According to ML-r2SCAN+rVV10, NH4CaBr3 (P21) has an atomisation energy per atom including spin-orbit effects of 3.46 eV atom⁻¹.
According to ML-r²SCAN, tetragonal Ca₂IrIn₃Ga₄ (P-4m2) has a mean imaginary part of the interband dielectric function from 800 to 2500 nm of 29.3.
According to ML-r²SCAN, ScV4FeO11 (Cmcm) has a maximum on-site magnetic moment of 3.72 Bohr magnetons.
At the ML-r²SCAN level, hexagonal HfAlAg₈Pt₄ (P-62m) shows an imaginary part of the dielectric constant due to interband transitions at 0.75 eV of 54.
According to ML-r²SCAN, hexagonal DyPdSb (P6₃mc) has a single-crystal elastic constant C44 of 49.8 GPa.
At the ML-r2SCAN+rVV10 level, AlGa₃N₄(010) (Cm) [wurtzite (11-20)]/SnO₂(110) (P4₂/mnm) shows an interface dipole barrier of -0.98 eV.
At the ML-r2SCAN+rVV10 level, Ac4IrO3 (Cmmm) shows a reflection dip wavelength λ_dip of 575 nm.
At the ML-r2SCAN+rVV10 level, glassy Al₀.₇Y₀.₂₁Ti₀.₀₉O₁.₅₅ (remark: a learned potential made the glass) shows an average bond distance of 1.963 Å.
At the ML-r2SCAN+rVV10 level, monoclinic Sr₉Ga₂Ge₄N₆ (P2₁) shows a speed of longitudinal sound waves of 4.68 km/s.
At the ML-r²SCAN level, orthorhombic HoMgBi₂ (Immm) shows a F_vib(298 K) of -64 meV/atom.
At the ML-r2SCAN+rVV10 level, tetragonal Sr₇ZrSb₂₃ (I-42m) shows a CIELAB lightness of 80.0.
At the ML-r²SCAN level, tetragonal Sm₂Co₂Cd (P4/mbm) (remark: 4f moments left out) shows a magnetic moment per atom of 0.001 μ_B/atom.
At the ML-r2SCAN+rVV10 level, amorphous Ta80Ba15Mg5 oxide (remark: a learned potential made the glass) shows an average bond distance of 2.150 Å.
At the ML-r²SCAN level, tetragonal Sc₂Ni₂Rh₄N (I4/mmm) shows a largest intraband plasma frequency of 3.70 eV.
According to ML-r²SCAN, SrMgCdP2 (Cm) (at 300 K) has a lattice heat diffusivity of 1.79 mm²/s.
According to ML-HSE, the tetragonal ZnBeO₂(102) surface (I-42d) (from the bulk band edges) has a conduction band minimum below the vacuum level of 2.75 eV.
According to ML-r²SCAN, orthorhombic Cd₂SnAs₄ (Pnma) (at 300 K) has a frequency at 90% cumulative lattice thermal conductivity of 66.3 1/cm.
At the ML-r2SCAN shifted to the HSE06 gap level, CsKTiO3 (Cmcm) shows a refractive index n_c at 589 nm of 1.91.
According to ML-r2SCAN with spin–orbit coupling, trigonal CdGa₂H₃₆C₂₆O₁₁ (P3) has a coefficient α of the SOC-induced valence-band spin splitting of 0.0542 eV Å.
According to ML-r²SCAN, orthorhombic AuPtGa (Pnma) has a single-crystal elastic constant C44 of 36.3 GPa.
According to ML-r2SCAN with spin–orbit coupling, monoclinic C₃H₈NNaO₆S (P2₁/c) has a SOC-corrected r2SCAN band gap of 5.70 eV.
According to ML-r2SCAN with HSE06 band edges, a Mg₂Au/InAlAs₂(001) stack (remark: this method failed a lab check) has a hole barrier height of 0.96 eV.
According to ML-r²SCAN, tetragonal SrCrSi (P4/nmm) has an E of 64 GPa.
According to ML-r²SCAN, Cu9In (Pmmm) has an imaginary part of the dielectric constant due to interband transitions at 1 eV of 12.4.
At the ML-r²SCAN level, trigonal BaFeTaO₆ (P312) shows a hole effective mass along [001] of 5.7 m0.
According to ML-r²SCAN, NbCoRuGa (F-43m) has a ν of 0.330.
According to ML-r²SCAN, trigonal Ca₂La₂MgCu₂Ni₂C (P3) has an imaginary part of the dielectric constant due to interband transitions at 2 eV of 15.0.
According to ML-r²SCAN, rhombohedral SrNiCuGa (R3m) has an imaginary part of the dielectric constant due to interband transitions at 0.75 eV of 12.9.
At the ML-r2SCAN+U level, K2NiF4-type La₂NiO₄ (at 300 K) shows a lattice component of thermal conductivity (κ_l) of 3.7 W/(m K).
According to ML-r²SCAN, trigonal actinium oxide (P-3m1) (at 300 K) has a lattice thermal conductivity κ_l in the c direction of 3.6 W/(m K).
According to ML-r2SCAN with HSE06 band edges, cobalt incorporated on the gallium sublattice in monoclinic Sr₂GaSnN (P2₁/m) (in the growth that favours it most) (remark: further charges may be stable) has a defect formation energy at the valence band maximum (q = +1) of 2.00 eV.
According to ML-r²SCAN, tetragonal Mn₆Nb₄Al₅Ru₄ (I4/mmm) has a 450 nm reflectance of 53.8 %.